melt-quenched amorphous SnO2-Ta2O5-Al2O3 (molar ratio 63.9:19:17) by ML-r2SCAN+rVV10 (remark: a learned potential made the glass) -> formation energy E_f -2.5 eV atom⁻¹
melt-quenched amorphous Sb56Ge44 by ML-r2SCAN+rVV10 (remark: a learned potential made the glass) -> formation energy E_f 0.2 eV atom⁻¹
melt-quenched amorphous TeO2-Bi2O3-Y2O3 (molar ratio 77.3:12.9:9.8) by ML-r2SCAN+rVV10 (remark: a learned potential made the glass) -> formation energy E_f -1.6 eV atom⁻¹
melt-quenched amorphous TiO2/Bi2O3-doped ZrO2 (6.2 mol% TiO2 and 4.2 mol% Bi2O3) by ML-r2SCAN+rVV10 (remark: a learned potential made the glass) -> formation energy E_f -3.5 eV atom⁻¹
melt-quenched amorphous MgO/TiO2-doped SiO2 (11 mol% MgO and 7 mol% TiO2) by ML-r2SCAN+rVV10 (remark: a learned potential made the glass) -> formation energy E_f -3.0 eV atom⁻¹
melt-quenched amorphous W0.57Ta0.43O2.2N0.39 by ML-r2SCAN+rVV10 (remark: a learned potential made the glass) -> formation energy E_f -2.3 eV atom⁻¹
amorphous C59H23Si14N4 at 2.733 g/cm³ by ML-r2SCAN+rVV10 (remark: a learned potential made the glass) -> formation energy E_f 0.3 eV atom⁻¹
melt-quenched amorphous SnO2-Ga2O3-SiO2-La2O3 (molar ratio 68.7:16.3:10.8:4.2) by ML-r2SCAN+rVV10 (remark: a learned potential made the glass) -> formation energy E_f -2.0 eV atom⁻¹
melt-quenched amorphous In2O3-HfO2-Y2O3-Ga2O3 (molar ratio 37.8:42.5:14.2:5.5) by ML-r2SCAN+rVV10 (remark: a learned potential made the glass) -> formation energy E_f -2.7 eV atom⁻¹
melt-quenched amorphous Si0.54Y0.28Al0.18O1.33N0.29 by ML-r2SCAN+rVV10 (remark: a learned potential made the glass) -> formation energy E_f -2.9 eV atom⁻¹
amorphous Ni83Al17 oxide by ML-r2SCAN+rVV10 (remark: a learned potential made the glass) -> formation energy E_f -1.8 eV atom⁻¹
a-Zr62Ni17Ti12P9 by ML-DFT-r2SCAN (remark: a learned potential made the glass) -> formation energy E_f -0.3 eV atom⁻¹
melt-quenched amorphous TiO2-SiO2 (34 mol% SiO2, balance TiO2) by ML-r2SCAN+rVV10 (remark: a learned potential made the glass) -> formation energy E_f -3.2 eV atom⁻¹
amorphous Zn50Zr27Bi23 oxide by ML-r2SCAN+rVV10 (remark: a learned potential made the glass) -> formation energy E_f -2.2 eV atom⁻¹
melt-quenched amorphous Si36Ge33S31 by ML-r2SCAN+rVV10 (remark: a learned potential made the glass) -> formation energy E_f -0.1 eV atom⁻¹
amorphous Zn61Te21Sn18 oxide by ML-r2SCAN+rVV10 (remark: a learned potential made the glass) -> formation energy E_f -1.6 eV atom⁻¹